Estimates, from a fitted model

Each compound, then its ML-estimated characteristic Debye temperature [kelvin]
InSe₀.₂S₀.₈ (space group R3m): 200
Hf12Zr: 230
Cr6Mo6C: 450
Ge₃IrI₃Br₁₂: 120
Zn₀.₈Ag₂Nb₂Ni₀.₂O₇: 330
CeNiN2: 430
DyNb2Si2C: 440
Li₂Ni: 350
ErAl9Co4Si6: 560
ScSb₂: 260
PrP4IO12: 350
Sr₂Ce₃Ag₄Sn₅: 210
ZnS2Bi2: 180
CuTc: 400
In₂Mo₃C (space group P4₁32): 300
SrLa₂O₄: 360
Ho₄OCo: 230
Hf0.04SnTi0.96Ni: 420
YbNi6: 360
LiCo₆Sn₆: 360
LiNiAsO₄: 530
Rh₁.₀₅₈₄Ir₀.₀₂₁₆Ge: 330
Yb₀.₀₃Tb₀.₉₇ (space group P6₃/mmc): 170
LaPdGe: 240